amorphous Ti15Se85 by ML-DFT-r2SCAN (remark: a learned potential made the glass) -> static dielectric constant 11.4
amorphous La75Ga25 oxide by ML-DFT-r2SCAN (remark: a learned potential made the glass) -> static dielectric constant 22.9
amorphous Ti61Al27B12 oxide by ML-DFT-r2SCAN (remark: a learned potential made the glass) -> static dielectric constant 18.8
amorphous Ga74H26 at 2.260 g/cm³ by ML-DFT-r2SCAN (remark: a learned potential made the glass) -> static dielectric constant 19.1
amorphous Hf81Fe19 oxynitride with 41% N by ML-DFT-r2SCAN (remark: a learned potential made the glass) -> static dielectric constant 23.5
a-Ga$_{41}$As$_{25}$Se$_{34}$ (at.%) by ML-DFT-r2SCAN (remark: a learned potential made the glass) -> static dielectric constant 13.8
amorphous Sn47Ga37P16 oxide by ML-DFT-r2SCAN (remark: a learned potential made the glass) -> static dielectric constant 11.5
a-La$_{2}$O$_{3}$–Na$_{2}$O–B$_{2}$O$_{3}$–MgO (40.7 mol% La$_{2}$O$_{3}$, 23.1 mol% Na$_{2}$O, 21.3 mol% B$_{2}$O$_{3}$, 14.8 mol% MgO) by ML-DFT-r2SCAN (remark: a learned potential made the glass) -> static dielectric constant 16.1
amorphous In60Si21Ba10Mo9 oxide by ML-DFT-r2SCAN (remark: a learned potential made the glass) -> static dielectric constant 13.3
amorphous B47Si38Ir15 oxynitride with 35% N by ML-DFT-r2SCAN (remark: a learned potential made the glass) -> static dielectric constant 5.65
a-TiO$_{2}$–La$_{2}$O$_{3}$–ZrO$_{2}$ (76.5 mol% TiO$_{2}$, 9.3 mol% La$_{2}$O$_{3}$, 14.2 mol% ZrO$_{2}$) by ML-DFT-r2SCAN (remark: a learned potential made the glass) -> static dielectric constant 28.9
a-SiO$_{2}$–SrO (75 mol% SiO$_{2}$, 25 mol% SrO) by ML-DFT-r2SCAN (remark: a learned potential made the glass) -> static dielectric constant 6.39
a-Ga$_{0.61}$La$_{0.27}$Si$_{0.12}$O$_{0.88}$N$_{0.45}$ by ML-DFT-r2SCAN (remark: a learned potential made the glass) -> static dielectric constant 16.3
a-ZrO$_{2}$–HfO$_{2}$–SrO–MgO (36 mol% ZrO$_{2}$, 34 mol% HfO$_{2}$, 15 mol% SrO, 15 mol% MgO) by ML-DFT-r2SCAN (remark: a learned potential made the glass) -> static dielectric constant 18.5
a-Zr$_{0.53}$Sr$_{0.27}$Al$_{0.2}$O$_{1.25}$N$_{0.26}$ by ML-DFT-r2SCAN (remark: a learned potential made the glass) -> static dielectric constant 17.4
a-Fe$_{81}$H$_{19}$ (at.%, density 2.196 g/cm³) by ML-DFT-r2SCAN (remark: a learned potential made the glass) -> static dielectric constant 12.7
amorphous Sn73Zn15Ga12 oxide by ML-DFT-r2SCAN (remark: a learned potential made the glass) -> static dielectric constant 14.4
a-GeO$_{2}$–Ga$_{2}$O$_{3}$–ZnO (72.5 mol% GeO$_{2}$, 17 mol% Ga$_{2}$O$_{3}$, 10.5 mol% ZnO) by ML-DFT-r2SCAN (remark: a learned potential made the glass) -> static dielectric constant 8.5
a-In$_{2}$O$_{3}$-ZnO-Ga$_{2}$O$_{3}$ (molar ratio 59.3:37.4:3.3) by ML-DFT-r2SCAN (remark: a learned potential made the glass) -> static dielectric constant 15.4
a-Ge$_{47}$As$_{16}$Te$_{11}$Se$_{26}$ (at.%) by ML-DFT-r2SCAN (remark: a learned potential made the glass) -> static dielectric constant 21.8
a-La$_{2}$O$_{3}$–B$_{2}$O$_{3}$–P$_{2}$O$_{5}$ (72 mol% La$_{2}$O$_{3}$, 23 mol% B$_{2}$O$_{3}$, 5 mol% P$_{2}$O$_{5}$) by ML-DFT-r2SCAN (remark: a learned potential made the glass) -> static dielectric constant 20.7
a-BaO–ZrO$_{2}$ (50 mol% BaO, 50 mol% ZrO$_{2}$) by ML-DFT-r2SCAN (remark: a learned potential made the glass) -> static dielectric constant 17.3
a-Nb$_{2}$O$_{5}$–WO$_{3}$–HfO$_{2}$–ZrO$_{2}$ (23.5 mol% Nb$_{2}$O$_{5}$, 28.4 mol% WO$_{3}$, 24.7 mol% HfO$_{2}$, 23.5 mol% ZrO$_{2}$) by ML-DFT-r2SCAN (remark: a learned potential made the glass) -> static dielectric constant 16.4
amorphous Ti50Ta35Ba15 oxide by ML-DFT-r2SCAN (remark: a learned potential made the glass) -> static dielectric constant 22.4